As a reference point, Sc0.05La0.95N0.94 has an ML-estimated zero-frequency dielectric constant of 164. As a reference point, TaGeAlO6 has an ML-estimated zero-frequency dielectric constant of 14.4. As a reference point, I2O7 has an ML-estimated zero-frequency dielectric constant of 8.0.